(110) monoclinic Na2UGeO6 surface [No. 11], from the bulk band edges by ML-r2SCAN+U -> IP 6.41 eV
tetragonal ThCu6Ge2 [No. 123] by ML-r2SCAN -> intraband plasma frequency 4.92 eV
a-Al24Si10.3Ta2.6O63.1 by ML-r2SCAN (remark: a learned potential made the glass) -> ΔEf -3.04 eV atom⁻¹
orthorhombic Mg3Sc4Ga4Ag16Ru [No. 31] by ML-r2SCAN -> ΔHf -0.21 eV atom⁻¹